# Learned estimates of DFT results for possibly hypothetical materials (not calculations)

Compound  Space group  Case  Theory  Remark  IP [eV]
RbGaSnPdO₅ (131̄) surface  #12  -  ML-r2SCAN  -  4.4
LaSb (101̄0) surface  #186  -  ML-r2SCAN+rVV10  -  4.1
Th₂ZrO₆ (0001) surface  #164  -  ML-r2SCAN  -  6.1
La₃ONSe₂ (101̄) surface  #12  -  ML-r2SCAN  -  4.6
Li₃PO₄ (110) surface  #218  -  ML-r2SCAN  -  6.0
Sr₂PCl (101̄4) surface  #166  -  ML-r2SCAN  -  3.5
Rb₂CuCl₅ (100) surface  #107  -  ML-r2SCAN+rVV10  -  6.6
Pb₅TeS₄ (001) surface  #87  -  ML-r2SCAN  -  4.7
NaCo₃Se₃ (112̄0) surface  #176  -  ML-r2SCAN  -  4.5
FeMnO3  R-3  (10-14) surface  ML-r2SCAN+U  -  5.9
BaSr₂Sc₂O₆ (103) surface  #139  -  ML-r2SCAN  -  3.7
SbSI (201̄) surface  #12  -  ML-r2SCAN+D4  -  5.9
BaTi(AsO₄)₂ (114̄) surface  #12  -  ML-r2SCAN  -  7.5
Nb₂₉AsN₅₀ (010) surface  #38  -  ML-r2SCAN  -  5.1
Ca₂Mg(CO₃)₃ (112̄0) surface  #146  -  ML-r2SCAN+rVV10  -  6.3
BaNd₂IrO₆ (112̄) surface  #14  -  ML-r2SCAN  4f levels left out  3.7
NaLi3(NO3)4  R32  (01-15) surface  ML-r2SCAN+rVV10  -  6.8
GaSbAs  Imm2  (010) surface  ML-r2SCAN  -  4.7
Zn₂SnGeSe₂O₂ (101̄0) surface  #186  -  ML-r2SCAN  -  5.1
SiS₂ (110) surface  #72  -  ML-r2SCAN  -  6.5
Mg₂CdZnSe₄ (101) surface  #121  -  ML-r2SCAN  -  6.1
Zn₂Cd₇Ge₃Se₂S₁₃ (112̄) surface  #3  -  ML-r2SCAN  -  6.2
Cs₂Ga₂PdTe₂Cl₂ (010) surface  #55  -  ML-r2SCAN+rVV10  -  3.2
BaSi7N10  Pc  (11-1) surface  ML-r2SCAN  -  5.0
Ba₂PdTe₂ (011) surface  #71  -  ML-r2SCAN+rVV10  -  3.7
InNbO₄·H₂O (011) surface  #2  -  ML-r2SCAN+rVV10  -  7.2
AlSb (1̄22) surface  #1  -  ML-r2SCAN  -  5.1
CaBeB14  Imma  (013) surface  ML-r2SCAN  -  4.3
Y2Si2O7  P21/c  (10-2) surface  ML-r2SCAN  -  6.6
YSbTeO₆ (112̄2) surface  #149  -  ML-r2SCAN+D4  -  5.9
SrRhInH6  F-43m  (110) surface  ML-r2SCAN  -  4.4
K₃Ba₂SrHg₃Sb₃ (101) surface  #129  -  ML-r2SCAN  -  2.9